# Surrogate-model predictions for known or invented materials

Calculations on a (011)-oriented Ag3ReO4Te surface in P2_12_12_1 with ML-r2SCAN yield an ionization potential (IP) of 5.7 eV.
Calculations on the 1L BiOCl/Sn(100) interface with ML-r2SCAN+rVV10 yield a work per unit area to rigidly separate the interface of 0.3 J/m^2.
With an ML model of a learned potential, we obtain for amorphous Ge30Si10Te36Se24 a density of 4.6 g/cm3.
Calculations on Y2PaV2O9 in Cmcm with ML-r2SCAN+U yield an electron band mass of 5 m_e.
With ML-r2SCAN+rVV10, we obtain for non-crystalline 79Ta2O5-21B2O3 (mol%) (remark: a learned potential made the glass) an E of 84 GPa.
With ML-r2SCAN+rVV10 with HSE06 band edges, we obtain for R-3 ScCl3(0001) on R-3c AlF3(11-20) a valence band discontinuity ΔEv (positive if higher in ScCl3) of 4.5 eV.
Calculations on BaNiAuAs2 in P4/mmm with ML-r2SCAN yield a bulk modulus of 77 GPa.
With ML-PBEsol, we obtain for Sr5Sc5Sn3P3 in P4/mmm a formation energy of -0.9 eV/atom.
With ML-r2SCAN, we obtain for a neutral Y vacancy in Y3GaC in Pm-3m (Y-rich) an energy of formation of 3.7 eV.
Calculations on YB6(110) on ScPt(110) with ML-r2SCAN+rVV10 (remark: this method failed a lab check) yield an ideal work of separation (W_sep) of 3.1 J/m^2.
Calculations on Cs6CaBr8 in R-3 with ML-r2SCAN+rVV10 yield an electron band mass of 0.4 m_e.
Calculations on Ba6AlN5 in P6_3/mcm with ML-r2SCAN yield a hole effective mass mh* of 1.6 m_e.
Calculations on Ag3Sn/Si(110), with segregated La with ML-r2SCAN with HSE06 band edges (remark: this method failed a lab check) yield a barrier height ΦBn of 0.5 eV.
Calculations on a film of RhTe(10-10) on InGaAs2(001) [zincblende (100)] with ML-r2SCAN+rVV10 with HSE06 band edges (remark: this method failed a lab check) yield a barrier height ΦBn of 0.3 eV.
Calculations on Zn5Se4O in P3m1 with ML-r2SCAN yield a hole effective mass mh* of 0.9 m_e.
With ML-r2SCAN, we obtain for the point defect Va_In⁰ in SbInSi in Pnma (In-rich limit) an energy of formation of 1.6 eV.
With ML-HSE06, we obtain for the point defect H_i in CaCo2O4 in Pnma (remark: further charges may be stable) a trap level Et − Ev (+/0) of 1.7 eV.
With ML-HSE06+D3, we obtain for HoAgS2 in P4_12_12 (remark: without LO-TO splitting) a highest-frequency Γ mode without LO–TO splitting of 345 1/cm.
With ML-PBEsol, we obtain for a (112)-oriented La5Si3N surface in P4/ncc a γ_surf of 0.9 J/m^2.
With ML-r2SCAN, we obtain for SrAg2P4O12 in P2/c a formation energy of -2.2 eV/atom.
Calculations on ZrCoAl4 in Pmma with ML-r2SCAN yield a bare plasma frequency ωpl of 3.0 eV.
Calculations on non-crystalline C81H19 (2.861 g/cm3) with ML-r2SCAN+rVV10 (remark: a learned potential made the glass) yield a formation energy per atom (E_form) of 0.5 eV/atom.
With ML-r2SCAN, we obtain for Ba2CaNpO6 in P2_1/c (remark: without LO-TO splitting) a highest-frequency Γ mode without LO–TO splitting of 718 1/cm.
With ML-r2SCAN+rVV10 with HSE06 band edges, we obtain for a film of VTc(110) on CdO(100) (remark: this method failed a lab check) a barrier height ΦBn of -1.1 eV.